According to ML-r²SCAN, Pt2Ti6Sc3Mg6 (Imm2, no. 44) has an elastic constant (C11) of 126 GPa.
According to ML-r²SCAN, KPr(GeO3)2 (Fmm2) has an elastic constant (C11) of 156 GPa.
According to ML-r²SCAN, SrGdZrO5 (P21) has an elastic constant (C11) of 214 GPa.
At the ML-r²SCAN level, Hf4ON3 (R-3m) shows an elastic constant (C11) of 443 GPa.
At the ML-r²SCAN level, AgAl4P5 (I4/mmm, no. 139) shows an elastic constant (C11) of 148 GPa.
At the ML-r²SCAN level, Mo2Se (Pmm2, no. 25) shows an elastic constant (C11) of 242 GPa.
At the ML-r2SCAN+rVV10 level, ZrBeSb2 (I-42d, no. 122) shows an elastic constant (C11) of 109 GPa.
According to ML-r²SCAN, RuCuAgO4 (Imma, no. 74) has an elastic constant (C11) of 196 GPa.
According to ML-r²SCAN, RaInF5 (C2/c) has an elastic constant (C11) of 121 GPa.
At the ML-r²SCAN level, Er2MnCo6Ni2Ge10 (P3m1) shows an elastic constant (C11) of 251 GPa.
According to ML-r²SCAN, YAsO2 (Amm2, no. 38) has an elastic constant (C11) of 190 GPa.
According to ML-r²SCAN, RhBaGeSb (P4/nmm, no. 129) has an elastic constant (C11) of 102 GPa.
At the ML-r2SCAN+U level, SrFe4O7 (P-31c) shows an elastic constant (C11) of 217 GPa.
According to ML-r²SCAN, Ca3TeO6 (P21/c) has an elastic constant (C11) of 217 GPa.
At the ML-r2SCAN+U level, CrK2FrO4 (P4/mbm, no. 127) shows an elastic constant (C11) of 64 GPa.
At the ML-r²SCAN level, Zr3Y4N8 (P4_132, no. 213) shows an elastic constant (C11) of 326 GPa.
At the ML-r²SCAN level, Sn3CuS5 (C2/m) shows an elastic constant (C11) of 79 GPa.
At the ML-r²SCAN level, ordered IrIn0.5Ga0.5 (P4/mmm, no. 123) shows an elastic constant (C11) of 343 GPa.
According to ML-r²SCAN, Cu3Ga2Sn (C2/m) has an elastic constant (C11) of 142 GPa.
At the ML-r²SCAN level, Au2SnGa4Y2 (P6_422, no. 181) shows an elastic constant (C11) of 130 GPa.
At the ML-r²SCAN level, AgMnMgLiSb2 (P4/nmm, no. 129) shows an elastic constant (C11) of 93 GPa.
According to ML-r2SCAN+rVV10, HgBa6TePS4 (Cmcm, no. 63) has an elastic constant (C11) of 75 GPa.
According to ML-r²SCAN, AgNiCuMgF6 (C2/m, no. 12) has an elastic constant (C11) of 110 GPa.
At the ML-r²SCAN level, Au8In4Ca (I4/mmm, no. 139) shows an elastic constant (C11) of 123 GPa.
At the ML-r²SCAN level, GaNi6Fe (P4/mmm, no. 123) shows an elastic constant (C11) of 290 GPa.
At the ML-r²SCAN level, C18H18ClNO (P-1) shows an elastic constant (C11) of 16 GPa.
At the ML-r²SCAN level, La2FePt9 (Pmn21) shows an elastic constant (C11) of 268 GPa.
At the ML-r²SCAN level, Cr2N (I4_1/amd, no. 141) shows an elastic constant (C11) of 346 GPa.
At the ML-r²SCAN level, GdCr (P4/mmm) shows an elastic constant (C11) of 98 GPa.
According to ML-r²SCAN, Fe3Pb (Fm-3m) has an elastic constant (C11) of 134 GPa.
According to ML-r²SCAN, HfRhNiAl (P2/m) has an elastic constant (C11) of 256 GPa.
According to ML-r²SCAN, SnNi3Zn3NbCa2 (P-3m1, no. 164) has an elastic constant (C11) of 152 GPa.